# Estimates from a network trained on simulations for materials that may not exist (not simulated directly)

With ML-r2SCAN, we obtain for Ca3Zn4Al2 (space group C2/m) a plasma frequency of 4.26 eV.
With ML-r2SCAN, we obtain for Ni1 P2 S4 Ti5 (space group Pmma) a plasma frequency of 2.24 eV.
With ML-r2SCAN, we obtain for Ge2 Rh3 (space group Cmcm) a plasma frequency of 3.51 eV.
With ML-r2SCAN, we obtain for Ca2InSn (space group Amm2) a plasma frequency of 2.68 eV.
Calculations on FeNi2Pd9 (space group P4/mmm) with ML-r2SCAN yield a plasma frequency of 5.47 eV.
Calculations on Co2 Ta1 Zn2 (space group Immm) with ML-r2SCAN yield a plasma frequency of 3.71 eV.
With ML-r2SCAN+rVV10, we obtain for Ac7Mg20Sb20 (space group I41/amd) a plasma frequency of 1.40 eV.
Calculations on Y2InSi2 (space group P4/mbm) with ML-r2SCAN yield a plasma frequency of 3.60 eV.
With ML-r2SCAN, we obtain for Ba5 Ca2 Cu4 Ni6 Rh5 (space group Cm) a plasma frequency of 2.08 eV.
With ML-r2SCAN, we obtain for Cu1 Ge4 La2 Pt1 (space group Amm2) a plasma frequency of 3.67 eV.
With ML-r2SCAN, we obtain for Fe6ZnInO2 (space group P-1) a plasma frequency of 2.66 eV.
Calculations on Al3 La4 Pt1 (space group Pmm2) with ML-r2SCAN yield a plasma frequency of 2.33 eV.
Calculations on Au1 La1 Mg1 Pt1 (space group R3m) with ML-r2SCAN yield a plasma frequency of 4.44 eV.
With ML-r2SCAN, we obtain for Mg13Ta6V9Zn8Ga2 (space group R-3m) a plasma frequency of 1.99 eV.
With ML-r2SCAN, we obtain for Co16 Si15 Sn1 (space group R3) a plasma frequency of 1.51 eV.
With ML-r2SCAN, we obtain for PMnTe (space group Pmn21) a plasma frequency of 2.38 eV.